ML estimates:

YNp(SO$_{4}$)$_{2}$ (#12) / ML-r2SCAN meta-GGA / average volume per atom: 14.2 A^3/atom
Ca-Al-Ag-Pd compound Ca$_{9}$Al$_{6}$Ag$_{8}$Pd$_{4}$ (#12) / ML-r2SCAN meta-GGA / reflectance at a wavelength of 450 nm: 56.5 %